Values estimated by a neural network for real and hypothetical materials:

monoclinic Ba₂Mn₂Be₁₀GaO₁₅ (space group No. 12) by ML-r2SCAN+U → magnetic transition temperature from mean-field theory (MFT) 127 K
monoclinic BeZn₈Mo₂O₁₅ (space group No. 15) by ML-DFT-r2SCAN → bandgap (r2SCAN, SOC not included) 1.99 eV
monoclinic Hf₈Be₃Zn₄Ge₉Rh₁₆ (space group No. 10) by ML-DFT-r2SCAN → maximum Drude plasma frequency 3.74 eV
orthorhombic Zn₅GaCu₉Ag (space group No. 65) by ML-DFT-r2SCAN → product of resistivity and electron mean free path along the most favourable axis 8.1 ×10⁻¹⁶ Ω m²
rhombohedral SrAl₁₂In₉Co₅Pt₃ (space group No. 166) by ML-DFT-r2SCAN → product of resistivity and electron mean free path along the most favourable axis 24.8 ×10⁻¹⁶ Ω m²
tetragonal Mg₂AgAu₅ (space group No. 139) by ML-DFT-r2SCAN → ΔEf with SOC -0.37 eV/atom
CaNH (space group Pnma) by ML-DFT-r2SCAN → estimated Eg (direct) 2.75 eV
TiSi₂(001) [Cmcm] on top of Nb₂AlC(0001) by ML-r2SCAN+rVV10 → CPD -0.28 eV
hexagonal NiBr₂ (space group No. 186) by ML-DFT-HSE06 → αel 8.8 Å³ per formula unit
Ca2Ag3Sn (space group Fmmm) by ML-DFT-r2SCAN → imaginary part of the interband dielectric function at 1.25 eV 24.5
Hf3Mn5Sc (space group Imm2) by ML-DFT-r2SCAN → average volume per atom 16.9 Å³/atom
PdCoO₂(01-12)/FeP₂(010) by ML-r2SCAN+rVV10 with HSE06 band edges (remark: this method failed a lab check) → EF − Ev at the interface 1.33 eV
hexagonal Na₃Li₃CdBr₈ (space group No. 173) by ML-r2SCAN shifted to the HSE06 gap → direct-transition absorption onset at α = 10 × 10⁴ cm⁻¹ 5.29 eV
orthorhombic Na₄Si₂H (space group No. 65) by ML-DFT-r2SCAN (remark: probably metallic, and in good metals electrons carry most of the heat) → minimum lattice thermal conductivity 0.86 W/mK
TiN(001)/zinc blende-structured BAs(110) interface by ML-r2SCAN+rVV10 (remark: this method failed a lab check) → work of adhesion Wad (at most 2γ_metal) 1.12 J m-2
rhombohedral Mg₂PdIn₃ (space group No. 166) by ML-DFT-r2SCAN → ε′(633 nm) -21.1
tetragonal KGaBa (space group No. 129) by ML-DFT-r2SCAN → 700–1350 nm absorption cross section per volume of a sphere in water in the small-particle limit 7.76 μm²/μm³
tetragonal Nb₂NiRuSn₂ (space group No. 122), Ga-on-Sn substitution, in the growth regime where the defect forms most readily by ML-r2SCAN with HSE06 band edges (remark: further charges may be stable) → defect formation energy at the valence band maximum (q = -1) 1.12 eV
CuGaTe₂(110) on top of SrS(100) by ML-r2SCAN+rVV10 → interface dipole Δ 1.36 eV
rhombohedral Ca₈C₃O (space group No. 166) by ML-r2SCAN+rVV10 → unscreened Drude plasma energy 2.31 eV
triclinic Lu₂Zn₅In₆Bi₃S₁₈O₅ (space group No. 2) by ML-DFT-r2SCAN → average volume per atom 20.6 Å³/atom
tetragonal Sr₄GeN₄ (space group No. 137) by ML-r2SCAN+rVV10 → 66 component of the elastic stiffness tensor in Voigt notation 54.4 GPa
Ti12InSb2P (space group P21/m) by ML-DFT-r2SCAN → T_lum (film thickness 10 nm) 22.9 %
Th5Hf9 (space group R-3m) by ML-DFT-r2SCAN → zero-point vibrational energy 16.7 meV per atom